# Neural-network predictions for possibly hypothetical materials (not calculations)

Formula; Space group; Functional; Remark; Result
La2ScPd4Zn3 intermetallic; P-4m2, #115; ML-r2SCAN meta-GGA; -; absorption of a small sphere in water (700 to 1350 nm) 5.4 μm²/μm³
Mg2Na2Si2O7; P21, #4; ML-r2SCAN meta-GGA; -; transverse sound speed 3.9 km/s
LaIn2Ni22P7 (lanthanum indium nickel phosphide); P4/mmm, #123; ML-r2SCAN meta-GGA; -; volume 12 Å³ per atom
a-B12Co60Nb12Si16; -; ML-r2SCAN meta-GGA; a learned potential made the glass; mean coordination 12